Machine-learning estimates, not calculations

At the surrogate r2SCAN+rVV10 level, the BaPd(111) (Cmcm)/Ti₂AlN(0001) (P6₃/mmc) interface shows an ideal work of separation (W_sep) of 2.54 J m⁻².

According to surrogate r2SCAN+rVV10, the NbAu₂(112̄0) (P6/mmm)/Sr₂Ru₃O₁₀(101̄) (C2/m) interface has an ideal work of separation (W_sep) of 2.86 J m⁻².